compound, symmetry, theory, incompressibility [GPa]
ScZr₄Hf₅, "C2/m, #12", ML-r2SCAN meta-GGA, 94